These calculated values have been blurred a little, so none is exact

approximate HSE06 run on HfZrO4 in Pc, Al on Zr's site next to Ta on Hf's site, an ordered alloy (remark: some electrons of Al_Zr–Ta_Hf(-5) may be the host's own; Al_Zr–Ta_Hf(-5) may not be converged; some electrons of Ta_Hf(-4) may be the host's own) finished: binding energy (positive if they attract) (Al_Zr(-1) + Ta_Hf(-4) → Al_Zr–Ta_Hf(-5)) = 0 eV